Estimated by a model fitted to DFT

- Pm-3m ZrRh3(100) on P42/mnm MoO2(100): ML-estimated r2SCAN+rVV10 work of separation (WoS) 2.56 J/m2
- hexagonal WN (0001) grown on orthorhombic NiSi (111): ML-estimated r2SCAN+rVV10 work of separation (WoS) 5.25 J/m2
- tetragonal HfSiS (001) grown on orthorhombic Ca2Si (001): ML-estimated r2SCAN+rVV10 (remark: this method failed a lab check: work of separation) work of separation (WoS) 0.79 J/m2
- tetragonal Fe2B (001) grown on hexagonal YCo5 (10-10): ML-estimated r2SCAN+rVV10 work of separation (WoS) 4.47 J/m2
- Os (0001)/C-terminated Ti3AlC (001) stack: ML-estimated r2SCAN+rVV10 (remark: this method has passed no lab check, and failed one on pairs that react) interfacial cleavage energy 4.67 J/m2
- rhombohedral CaSnO3 (0001) grown on rhombohedral Ba3As2O8 (0001): ML-estimated r2SCAN+rVV10 work of separation (WoS) 1.54 J/m2
- cubic CuS2 (100) grown on hexagonal CuAlO2 (10-10): ML-estimated r2SCAN+rVV10 (remark: this method failed a lab check: work of separation) work of separation (WoS) 0.39 J/m2
- Pt(111) on N-ended Ti3AlN(111) (antiperovskite structure): ML-estimated r2SCAN+rVV10 (remark: this method has passed no lab check, and failed one on pairs that react) interfacial cleavage energy 4.1 J/m2
- orthorhombic IrSi (011) grown on cubic Pd (111): ML-estimated r2SCAN+rVV10 work of separation (WoS) 3.7 J/m2
- cubic ScPtSb (110) grown on orthorhombic BaZnOS (010): ML-estimated r2SCAN+rVV10 work of separation (WoS) 0.67 J/m2
- cubic Mg2Si (110) grown on cubic BaSe (100): ML-estimated r2SCAN+rVV10 work of separation (WoS) 0.48 J/m2
- cubic ZrRh3 (111) grown on hexagonal MoN (11-20): ML-estimated r2SCAN+rVV10 work of separation (WoS) 4.42 J/m2
- tetragonal HfO2 (100) grown on tetragonal SrO2 (001): ML-estimated r2SCAN+rVV10 work of separation (WoS) 1.37 J/m2
- cubic Pt (110) grown on monoclinic Nb6C5 (11-1): ML-estimated r2SCAN+rVV10 work of separation (WoS) 4.89 J/m2
- hexagonal ZrB2 (10-11) grown on tetragonal WSi2 (001): ML-estimated r2SCAN+rVV10 work of separation (WoS) 3.46 J/m2
- cubic GaSb (100) grown on cubic CsAu (110): ML-estimated r2SCAN+rVV10 work of separation (WoS) 0.69 J/m2
- Fm-3m Al(110) on Pm-3m SrTl(111): ML-estimated r2SCAN+rVV10 work of separation (WoS) 1.37 J/m2
- orthorhombic Gd3NbO7 (010) grown on cubic Cu3VS4 (100): ML-estimated r2SCAN+rVV10 work of separation (WoS) 0.86 J/m2
- Sr (001)/C49-type TiSi2 (010) stack: ML-estimated r2SCAN+rVV10 (remark: this method has passed no lab check, and failed one on pairs that react) interfacial cleavage energy 1.67 J/m2
- P6/mmm YSi2(11-20) on R-3 CrI3(0001): ML-estimated r2SCAN+rVV10 (remark: this method failed a lab check: work of separation) work of separation (WoS) 0.58 J/m2
- cubic CsAu (110) grown on orthorhombic SrSnO3 (010): ML-estimated r2SCAN+rVV10 work of separation (WoS) 0.98 J/m2
- Cmcm ZrSi(111) on P42/mnm MgF2(100): ML-estimated r2SCAN+rVV10 (remark: this method failed a lab check: work of separation) work of separation (WoS) 0.58 J/m2
- I41/amd Sn(100) on P2/c ScNbO4(010): ML-estimated r2SCAN+rVV10 (remark: this method failed a lab check: work of separation) work of separation (WoS) 0.45 J/m2
- Ca (111)/zinc blende-type BN (110) stack: ML-estimated r2SCAN+rVV10 (remark: this method failed its lab check) interfacial cleavage energy 1.49 J/m2
- monoclinic Nb2Se (001) grown on tetragonal TiAl3 (101): ML-estimated r2SCAN+rVV10 work of separation (WoS) 1.84 J/m2
- cubic TiRu (110) grown on hexagonal BeO (11-20): ML-estimated r2SCAN+rVV10 (remark: this method failed a lab check: work of separation) work of separation (WoS) 1.3 J/m2
- cubic PbS (111) grown on rhombohedral Fe2O3 (0001): ML-estimated r2SCAN+rVV10 work of separation (WoS) 1 J/m2
- P-3m1 TiTe2(0001) on Pm-3m PrB6(111): ML-estimated r2SCAN+rVV10 work of separation (WoS) 0.51 J/m2
- Cmc21 Mg2PN3(100) on R-3m NaRhO2(0001): ML-estimated r2SCAN+rVV10 work of separation (WoS) 1.01 J/m2
- P63/mmc AuSn(0001) on Pnnm RuSb2(010): ML-estimated r2SCAN+rVV10 (remark: this method failed a lab check: work of separation) work of separation (WoS) 1.43 J/m2
- hexagonal Hf (10-11) grown on cubic Ag (110): ML-estimated r2SCAN+rVV10 work of separation (WoS) 2.82 J/m2
- P42/mnm MoO2(100) on P63/mmc AgAlO2(10-10): ML-estimated r2SCAN+rVV10 (remark: this method failed a lab check: work of separation) work of separation (WoS) 0.51 J/m2